Crystal	Space group	System	Theory	Result
monoclinic Sc₈Zn₆GaRu	No. 12	(131)-oriented surface	ML-RPBE	RPBE-calculated nitrogen adsorption energy ΔE_N* -1.97 eV
orthorhombic PtGe₂	No. 62	(102)-oriented surface	ML-BEEF-vdW, on RPBE's structures	BEEF-vdW oxygen adsorption energy E_ads 0.25 eV
orthorhombic LaMgRh	No. 26	(010)-oriented surface	an ML model of the study of adsorption in HSE06 (starting from r²SCAN's structures)	HSE06 adsorption energy of H -0.72 eV
tetragonal Ti₅FeNi₄	No. 123	(101)-oriented surface	an ML model of the study of adsorption in HSE06 (starting from r²SCAN's structures)	HSE06 adsorption energy of S -3.36 eV
hexagonal CaTa₂CN₂	No. 194	(0001)-oriented surface	ML-DFT (r2SCAN)	adsorption energy E_ads of F at the r2SCAN level -2.94 eV
hexagonal SmPdTl	No. 189	(21-30)-oriented surface	an ML model of the study of adsorption in HSE06 (starting from r²SCAN's structures)	HSE06 adsorption energy of H -0.56 eV
HfAl2	Cmcm	(021) surface	an ML model of the study of adsorption in HSE06 (starting from r²SCAN's structures)	HSE06 adsorption energy of H -0.68 eV
orthorhombic Ca₇Ga₃N₂	No. 65	(110)-oriented surface	ML-RPBE	E_ads of CO (RPBE) -1.11 eV
monoclinic Ba₂Zn₂In	No. 12	(010)-oriented surface	ML-RPBE	RPBE-calculated carbon adsorption energy ΔE_C* 2.89 eV
tetragonal Mo₂F	No. 132	(100)-oriented surface	ML-RPBE	E_ads of OH (RPBE) -0.48 eV
monoclinic ZrTa₅C₆	No. 12	(100)-oriented surface	ML-RPBE	E_ads of OH (RPBE) -0.75 eV
tetragonal CaNiIrSi₂	No. 129	(112)-oriented surface	ML-RPBE	RPBE-calculated hydrogen adsorption energy ΔE_H* -0.58 eV
Y8Sc8VRh15	Fm-3m	(111) surface	ML-RPBE	E_ads of CH₃ (RPBE) 0.26 eV
cubic Sc₃Se₄	No. 220	(310)-oriented surface	ML-RPBE	RPBE-calculated hydrogen adsorption energy ΔE_H* -0.43 eV
monoclinic H₁₉C₂₃O₆	No. 14	(100)-oriented surface	ML-DFT (r2SCAN)	adsorption energy E_ads of F at the r2SCAN level 0.29 eV
orthorhombic Sc₄SiC₂	No. 63	(130)-oriented surface	ML-RPBE	RPBE-calculated carbon adsorption energy ΔE_C* 1.49 eV
triclinic SrGeO₃	No. 2	(110)-oriented surface	an ML model of the study of adsorption in HSE06+D4 (starting from r²SCAN+rVV10's structures)	HSE06+D4 adsorption energy of hydrogen 1.01 eV
Y4ZnNiPd4Pt6	C2/m	(40-1) surface	ML-RPBE	RPBE-calculated sulfur adsorption energy ΔE_S* -1.93 eV
tetragonal Pd₅SnSe₂	No. 139	(001)-oriented surface	ML-RPBE	RPBE-calculated oxygen adsorption energy ΔE_O* 2.75 eV
orthorhombic CaGeSe₂	No. 26	(110)-oriented surface	ML-DFT (r2SCAN)	E_ads of OOH (r2SCAN) 3.12 eV
Hf2GeH	R-3m	(10-14) surface	ML-DFT (r2SCAN)	adsorption energy E_ads of O at the r2SCAN level -2.53 eV
KBi2S3	P-3m1	(0001) surface	an ML model of the study of adsorption in HSE06+D4 (starting from r²SCAN+rVV10's structures)	HSE06+D4 adsorption energy of oxygen 1.48 eV
orthorhombic MgAs₂	No. 33	(100)-oriented surface	an ML model of the study of adsorption in HSE06+D4 (starting from r²SCAN's structures)	E_ads of CO (HSE06+D4) -0.50 eV
Pd6Si2B	P-62m	(11-21) surface	ML-RPBE	RPBE-calculated hydrogen adsorption energy ΔE_H* -0.33 eV